The following values are all machine-learning estimates of the named functional's results, rather than calculations or measurements. Some random noise has been added.

As for a film of Pt(111) on GeO2(110) (rutile structure) with 12.6 atoms of B per square nanometre at the interface (remark: this method failed a lab check: a work of adhesion's change between two substrates), the interfacial work of separation (both surfaces relaxed, impurity retained by the one that binds it more strongly) with estimated r2SCAN+rVV10 comes out at about 1.6 J/m².
Density functional theory with estimated r2SCAN puts the relaxed adhesion energy (work per area to split the interface, minimized over which surface keeps the impurity) for the Nb(110)/Nb2O5(111) (B-type pentoxide structure) stack with B at a dose of 3.0e14 cm^-2 between the layers (remark: not checked against measurements) at 1.84 J/m².
Next is an overlayer of Cr(110) on Y2SiO5(001) (X2 oxyorthosilicate structure) with O impurities at 6.9e14 cm⁻² at the buried interface (remark: not checked against measurements), where estimated r2SCAN puts the relaxed separation work at 1.2 J/m2.
For an interface holding Mn at 10.1 atoms per nm² between RuAl(110) and baddeleyite-type ZrO2(111) (remark: not checked against measurements), estimated r2SCAN gives the relaxed adhesion energy (work per area to split the interface, minimized over which surface keeps the impurity) as 2.0 J/m2.
Estimated r2SCAN work of separation (relaxed, with the impurity staying on whichever surface gives the lower energy) for the Ir(111)/Al-ended 312 MAX-type Ti3AlC2(0001) boundary decorated with Mn at 10.5 atoms per nm² (remark: not checked against measurements): 3.75 J/m².
The predicted relaxed separation energy per unit area for LaPO4(010) (monazite structure) covered first with Si at a coverage of 0.61 ML and then with TiN(001) (remark: not checked against measurements), using estimated r2SCAN, is 0.0 J/m2.
Applied to the Ce(111)/C54-type TiSi2(111) interface after the addition of an amount of C equivalent to 1.29 ML (remark: this method has passed no lab check, and failed one on pairs that react), estimated r2SCAN+rVV10 gives the relaxed work of separation (cost per unit area of detaching the film, with the impurity on the more favourable face) as 1.7 J/m2.
With estimated r2SCAN+rVV10, the interfacial work of separation (both surfaces relaxed, impurity retained by the one that binds it more strongly) for the Au(001)/baddeleyite-type HfO2(111) stack with Al at an areal density of 9.2 nm^-2 between the layers (remark: this method failed a lab check: a work of adhesion's change between two substrates) is 1.4 J/m2.
The short answer is that the estimated r2SCAN+rVV10 work of separation (relaxed, with the impurity staying on whichever surface gives the lower energy) for V-ended A15-type V3Si(001) coated with Mg(0001), with a sheet density of 1.1e15 P atoms per cm² at the boundary (remark: this method has passed no lab check, and failed one on pairs that react) is 1.72 J/m².
The estimated r2SCAN+rVV10 value of the relaxed work of separation for an interface holding H impurities at 6.7e14 cm⁻² between Ca(001) and B-ended ZrB2(0001) (aluminium diboride structure) (remark: this method has passed no lab check, and failed one on pairs that react) is 3.1 J/m2.
The estimated r2SCAN+rVV10 data give the interfacial work of separation for the interface between Ba(110) and TiN(110) (rock salt structure) containing 10.9 atoms/nm² of H (remark: this method has passed no lab check, and failed one on pairs that react) as 2.4 J/m².
Using estimated r2SCAN+rVV10, we find that the relaxed film-substrate work of separation for SrMoO4(001) (scheelite structure) coated with Au(111), with H at an areal density of 13.8 nm^-2 at the boundary (remark: this method failed a lab check: a work of adhesion's change between two substrates) is 0.49 J/m².
Note that the estimated r2SCAN+rVV10 work of separation (relaxed separated slabs minus the joined interface, per unit area, with the impurity on its preferred side) for the Ru(0001)/Zr-ended CaZrO3(010) (orthorhombic perovskite structure) boundary decorated with an amount of N equivalent to 1/2 ML (remark: this method failed a lab check: a work of adhesion's change between two substrates) is 1.02 J/m².
Estimated r2SCAN+rVV10 | CuZn(110) on Sr2TiO4(001) (K2NiF4 structure) with F impurities at 1.1e15 cm⁻² where the two meet (remark: this method failed a lab check: a work of adhesion's change between two substrates) | film-substrate work of separation (including relaxation, with the impurity remaining on the surface where it is more stable) | 1.38 J/m²
The work of separation (relaxed separated slabs minus the joined interface, per unit area, with the impurity on its preferred side) obtained with estimated r2SCAN for the Cu(111)/MgGa2O4(001) (spinel structure) junction incorporating F impurities at 8.7e14 cm⁻² (remark: not checked against measurements) is 0.70 J/m².
Within the estimated r2SCAN+rVV10 approximation, the relaxed interfacial work of separation for Ru(0001) in contact with BaSO4(100) (baryte structure) across an interface containing a sheet density of 1.0e15 Si atoms per cm² (remark: this method failed a lab check: a work of adhesion's change between two substrates) takes the value 0.8 J/m2.
Based on estimated r2SCAN+rVV10, the relaxed work of adhesion for a film of Sn(100) on Mo-ended cubic perovskite-type SrMoO3(001) with 3.2e14 atoms/cm² of H at the interface (remark: this method has passed no lab check, and failed one on pairs that react) is estimated at 0.9 J/m².
Estimated r2SCAN+rVV10 predicts the separation energy per unit area (after relaxation, impurity kept on the side that minimizes the energy) for the Au(111)/Ga2O3(11-20) (corundum structure) junction incorporating O impurities at 3.9e14 cm⁻² (remark: this method failed a lab check: a work of adhesion's change between two substrates) to be about 1.3 J/m2.
